Rough figures, taken from calculations and perturbed at random.

Approximate DFT-HSE06 puts the binding energy (positive if they attract) (Na_Sn(-1) + H_i(+1) → Na_Sn–H_i(0)) for a complex of Sn-site Na and interstitial H in tetragonal tin monoxide at about -0.17 eV.
The approximate DFT-r2SCAN value of the binding energy (positive if they attract) (As_Si(+1) + Sc_Si(0) → As_Si–Sc_Si(+1)) for a complex of Si-site As and Si-site Sc in 4H-silicon carbide is 0.41 eV.
The entry for S on N's site next to a vacancy of N in BN (F-43m) (remark: S_N–v_N can rearrange into a lower defect; v_N can rearrange into a lower defect) records the approximate DFT-HSE06 binding energy (positive if they attract) (S_N(+1) + v_N(0) → S_N–v_N(+1)) as 1.1 eV.
The approximate PBE0 value of the binding energy (positive if they attract) (Ba_Hf(-2) + F_O(+1) → Ba_Hf–F_O(-1)) for a complex of Hf-site Ba and O-site F in baddeleyite-type hafnium oxide is 0.90 eV.
Based on approximate DFT-r2SCAN, the binding energy (positive if they attract) (C_O(+2) + S_O(0) → C_O–S_O(+2)) for C on O's site next to S on O's site in alpha-quartz SiO2 (P3221) (remark: the host may rearrange around C_O–S_O(+2)) is estimated at about 1.69 eV.
For reference, the approximate DFT-HSE06 binding energy (positive if they attract) (Fermi level at the conduction band's bottom) for N on O's site next to interstitial Li in monoclinic HfO2 (P21/c) (remark: some electrons of N_O–Li_i(-2) may be the host's own; some electrons of Li_i(-1) may be the host's own) is -0.1 eV.
Approximate DFT-r2SCAN predicts the binding energy (positive if they attract) (C_N(-1) + O_N(0) → C_N–O_N(-1)) for a complex of N-site C and N-site O in β-silicon nitride (remark: C_N–O_N(-1) has rearranged away from the named sites; the host may rearrange around C_N–O_N(-1); the host may rearrange around O_N(0)) to be 0.7 eV.
The short answer is that the approximate DFT-r2SCAN binding energy (positive if they attract) (Al_Y(0) + v_O(+1) → Al_Y–v_O(+1)) for a complex of Y-site Al and the O vacancy in cubic yttrium oxide is about 0.68 eV.
Approximate DFT-HSE06 | a complex of Si-site C and O-site S in quartz (silica) (P3_221, trigonal) (remark: C_Si–S_O can rearrange into a lower defect; the host may rearrange around C_Si–S_O(+2); S_O(+2) may not be converged; the host may rearrange around S_O(+2)) | binding energy (positive if they attract) (Fermi level at the valence band's top) | 2.0 eV
For a system consisting of a complex of Be at a substitutional site and Mg at a substitutional site in cubic carbon (Fd-3m, cubic), the approximate DFT-HSE06 binding energy (positive if they attract) (Be_C(-1) + Mg_C(0) → Be_C–Mg_C(-1)) is about 5.3 eV.
